Values estimated by a neural network:

Crystal  Space group  System  Theory  Ionization potential [eV]
Al2HfTiO7  P41  (100) surface  ML-DFT (r2SCAN)  7.1
Ca₆Fe(CN₂)₂N₃(012) surface  P2₁2₁2  -  ML-DFT (r2SCAN)  2.5
Ra₂ZnUO₆(111) surface  Fm3̄m  -  ML-DFT (r2SCAN)  4.5
Cd2ZnTe2S  Cmc21  (100) surface  ML-r2SCAN+rVV10  5.8